Machine-learning estimates, not calculations

Q: What does ML-predicted HSE06 give for substitutional S on the O site and one N atom in an interstitial position side by side in β-Ga2O3?
A: The fixed-charge binding energy for S_O(0) + N_i(0) → S_O–N_i(0) is -0.12 eV.

Q: What does ML-estimated HSE06 give for W in place of one Ge atom next to a C atom at an interstitial site in diamond-cubic Ge (Fd-3m)?
A: The complex binding energy, W_Ge(+1) + C_i(0) → W_Ge–C_i(+1) is 1.13 eV.

Q: What does ML-estimated HSE06 give for Be substituting for Ge paired with a vacant Ge site in rutile GeO2?
A: The fixed-charge binding energy for Be_Ge(-2) + v_Ge(-2) → Be_Ge–v_Ge(-4) is -0.23 eV.

Q: What does surrogate HSE06 give for the first-neighbour pair formed by substitutional La on the Ga site and one Ge atom in place of a host Ga atom in wurtzite GaN?
A: The complex binding energy with E_F at the conduction band's bottom is 0.11 eV.

Q: What does ML-estimated HSE06 give for a single Ta atom replacing Hf as a nearest neighbour of the Cu_i defect in monoclinic HfO2?
A: The binding energy (positive if they attract) (Ta_Hf(0) + Cu_i(0) → Ta_Hf–Cu_i(0)) is 0.66 eV.

Task: estimate the ML-estimated HSE06 result for N on F's site next to W on Ca's site in cubic CaF2.
Answer: binding energy of the +5 complex -1.67 eV

Task: estimate the estimated HSE06 result for an oxygen atom occupying a carbon site next to a scandium atom occupying a silicon site in 4H-SiC.
Answer: Fermi-level-dependent binding energy at mid-gap 2.41 eV

Q: What does estimated HSE06 give for a cobalt interstitial next to an oxygen interstitial in α-Al2O3?
A: The energy released by the reaction Co_i(+2) + O_i(+1) → Co_i–O_i(+3) is 0.08 eV.

Q: What does ML-HSE06 give for the nearest-neighbour pair of substitutional Br on the O site and a vacant Ti site in anatase TiO2 (I41/amd)?
A: The equilibrium binding energy at the conduction band's bottom is 1.4 eV.

Q: What does ML-HSE06 give for Sc on Hf's site next to Zn on Zr's site in Hf0.5Zr0.5O2 in hafnia's polar orthorhombic form, with Hf and Zr in alternate (001) planes?
A: The binding energy (positive if they attract) (Fermi level at mid-gap) is -0.2 eV.

Q: What does ML-predicted HSE06 give for interstitial beryllium paired with interstitial beryllium in wurtzite AlN?
A: The binding energy (positive if they attract) (Be_i(0) + Be_i(0) → Be_i–Be_i(0)) is 0.7 eV.

Q: What does ML-HSE06 give for the 1NN complex of Ga on the In sublattice with Ag on the In sublattice in zinc-blende InP?
A: The binding energy, neutral complex from neutral partners is 0.07 eV.